## C2H8Cl2MnN4O2 (space group Iba2), (110) surface, from the bulk band edges
ML-HSE results
electron affinity: 1.8 eV

## CdInAsTe (01-18) surface (space group R3m, #160), from the bulk band edges
ML-HSE results
electron affinity: 4.7 eV

## Cu6Hg3As4S12 (space group R3), (11-20) surface, from the bulk band edges
ML-r²SCAN results
electron affinity: 4.6 eV

## aluminum monosulfide (0001) surface (space group P63/mmc, #194), from the bulk band edges
ML-r2SCAN+rVV10 results
electron affinity: 4.0 eV

## SbBi3Te6 (0 0 1) surface (space group P21/m, #11), from the bulk band edges
ML-HSE results
electron affinity: 4.3 eV

## Cu3Mo2O9 (space group Pnma), (101) surface, from the bulk band edges
ML-r2SCAN+U results
electron affinity: 5.8 eV

## NaTaWN4 (1 1 0) surface (space group P21/m, #11), from the bulk band edges
ML-HSE results
electron affinity: 3.7 eV

## Ba4Ta2O9 (1 1 0) surface (space group C2/c, #15), from the bulk band edges
ML-HSE results
electron affinity: -0.6 eV

## Cd2ScSbO6 (space group P21/c), (120) surface, from the bulk band edges
ML-r²SCAN results
electron affinity: 4.1 eV

## Ba2YSbO6 (1 0 1) surface (space group I4/m, #87), from the bulk band edges
ML-r²SCAN results
electron affinity: -1.0 eV

## Sc6Zn2Fe10Pt3O30 (0 0 1) surface (space group P21/c, #14), from the bulk band edges
ML-HSE results
electron affinity: 4.3 eV

## BaCuF4 (1 1 0) surface (space group I4/mcm, #140), from the bulk band edges
ML-r²SCAN results
electron affinity: 3.5 eV

## CsKZnCl4 (0 0 1) surface (space group P21/m, #11), from the bulk band edges
ML-r2SCAN+rVV10 results
electron affinity: 1.1 eV

## Ca2TeSe (2 1 0) surface (space group Fm-3m, #225), from the bulk band edges
ML-HSE results
electron affinity: 2.7 eV

## Co2OCl2 (space group I41/amd), (100) surface, from the bulk band edges
ML-HSE results
electron affinity: 3.6 eV

## IrVO3 (space group R-3), (0001) surface, from the bulk band edges
ML-r²SCAN results
electron affinity: 4.0 eV

## zirconium(IV) nitride (1 0 0) surface (space group I-43d, #220), from the bulk band edges
ML-HSE results
electron affinity: 2.2 eV

## eulytine-type bismuth germanate (1 0 0) surface, from the bulk band edges
ML-HSE results
electron affinity: 2.3 eV

## barium orthoborate (01-12) surface (space group R-3c, #167), from the bulk band edges
ML-r²SCAN results
electron affinity: -0.3 eV

## K3SmV2O8 (1 0 0) surface (space group P21/m, #11), from the bulk band edges
ML-r²SCAN results
remark: 4f levels left out
electron affinity: 1.1 eV

## Fe4H4BrCsN2O3 (1 1 0) surface (space group P21/c, #14), from the bulk band edges
ML-r2SCAN+rVV10 results
electron affinity: 2.4 eV

## Cs3Nb2Br9 (space group P63/mmc), (10-11) surface, from the bulk band edges
ML-r2SCAN+rVV10 results
electron affinity: 3.9 eV

## yttrium borate (01-12) surface (space group R-3c, #167), from the bulk band edges
ML-HSE results
electron affinity: 1.0 eV

## Cd5OS4 (1 0 0) surface (space group I-4m2, #119), from the bulk band edges
ML-HSE results
electron affinity: 4.9 eV

## BaCa2(SiO3)2F2 (1 0 0) surface (space group Cmcm, #63), from the bulk band edges
ML-HSE results
electron affinity: -0.4 eV

## calcium sulfate (1 0 0) surface (space group Cmcm, #63), from the bulk band edges
ML-r²SCAN results
electron affinity: 1.1 eV

## CaCoO(BO3) (space group Ccc2, #37), (0 1 0) surface, from the bulk band edges
ML-HSE results
electron affinity: 3.0 eV

## Ca(SeH3)(BH4)2 (0 0 1) surface (space group Pnma, #62), from the bulk band edges
ML-HSE results
electron affinity: 1.5 eV

## wolframite-type gallium niobate (0 1 0) surface, from the bulk band edges
ML-HSE results
electron affinity: 3.6 eV

## Yb(H2PO2)3 (space group C2/m), (100) surface, from the bulk band edges
ML-HSE results
electron affinity: 3.7 eV

## Sr2Ca4N3Cl3 (10-10) surface (space group P-3m1, #164), from the bulk band edges
ML-r²SCAN results
electron affinity: 0.8 eV

## VBF4 (2 0 1) surface (space group Pnma, #62), from the bulk band edges
ML-HSE results
electron affinity: 2.2 eV